Estimates, from a fitted model

Columns: ML-estimated polycrystalline bulk modulus [GPa]; ML-estimated thermal conductivity [W/(m K)]; ML-estimated highest zone-centre phonon frequency [cm⁻¹]; ML-estimated shear modulus [GPa]; ML-estimated θ_D [K]
MgC₄N₄F₂ 20.6 4.07 2400 10.5 298
EuSiAu 69 8.6 260 37.2 222
SN₆ 10.4 3.65 2200 6.3 223
MgCaMnRuS6 68 1.84 430 30.6 325
GeC 198 536 770 164 741
P21/c Cs5HfAs3 15.8 0.55 230 6.7 112
Cr(Nb₃S₄)₂ 126 2.91 420 71 384
TiGeO₄ 215 4.97 860 97 675
I4/mmm Ba2ZnO2Cu2S2 75 1.58 480 41.4 293
Se0.41Li0.59 33.0 2.19 370 18.3 299
LuFe0.71Mn0.29O3 176 3.76 670 74 424
P1̄ KBSi₃O₈ 65 2.42 1300 45.2 571
LiScFe4O8 165 5.2 730 63 558
Pmmn TiCl₀.₁Br₀.₉O 31.8 3.20 630 23.6 257
Si₂Zn 80 15.6 410 47.7 452
Ge₀.₅₉Sn₀.₄₁O₂ 208 33.0 860 111 612